Approximate values from a learned model for real and hypothetical materials (not first-principles results).

When Pb3Ir on amorphous Al2O3 is calculated with ML-r²SCAN (remark: a learned potential made the glass), the ideal work of separation with unrelaxed surfaces is 0.24 J/m2.
When In(101) on SrO-ended SrTiO3(001) (cubic perovskite structure) is calculated with ML-r²SCAN+rVV10 with HSE06 band edges, the electron injection barrier is 0.54 eV.